Rough figures, taken from calculations and perturbed at random

Compound; Space group; Case; Functional; Remark; Result
β-Ga2O3; -; Cl_O-Ti_Ga complex; approximate HSE06; -; charge-neutral pair binding energy 0.1 eV
polar orthorhombic HfO2; -; Sr on Hf's site next to Y on Hf's site; approximate HSE06; "the host may rearrange around Sr_Hf–Y_Hf(+2); the host may rearrange around Sr_Hf–Y_Hf(+1)"; ε(+2/+1) referenced to the valence band edge -0.02 eV
HfZrO4; Pc; O interstitial directly beside an extra O atom between lattice sites, an ordered alloy; approximate HSE06; O_i–O_i(-4) may not be converged; 0/-4 charge-state transition energy above the VBM 1.72 eV
wurtzite GaN; P63mc; complex of Ca replacing a Ga atom and a Fe atom occupying a Ga site; approximate HSE06; -; binding energy with pair and constituents neutral -0.24 eV
m-ZrO2; -; complex of substitutional germanium on the zirconium sublattice and nitrogen on the oxygen site; approximate HSE06; Ge_Zr–N_O(+5) has rearranged away from the named sites; +5/+4 level, VBM-referenced 1.06 eV
alpha-Al2O3; R-3c; Zr_Al-H_i pair; approximate HSE06; -; energy gain upon Zr_Al(+1) + H_i(+1) → Zr_Al–H_i(+2) -0.56 eV
4H-SiC; -; single Ge atom replacing Si in the first coordination shell of B occupying one C site; approximate HSE06; -; binding energy evaluated at mid-gap 0.47 eV
cubic Y2O3; Ia-3; hafnium atom occupying an yttrium site next to a missing yttrium atom; approximate HSE06; "the host may rearrange around Hf_Y–v_Y(+2); the host may rearrange around Hf_Y–v_Y(+1)"; energy of the +2/+1 transition above the valence band top 1.11 eV
Si; -; Mg on interstitial sites with charge +2, diamond-cubic; approximate r2SCAN; -; migration energy (in all three dimensions) 1.25 eV